# Neural-network predictions (not calculations)

* Ni2IrS4 (Imma): ML-r²SCAN modulus of elasticity 126 GPa